In2SiTe6 (C2/c), at 300 K by ML-r2SCAN+rVV10 -> phonon thermal conductivity of the isotopically pure crystal 0.6 W m-1 K-1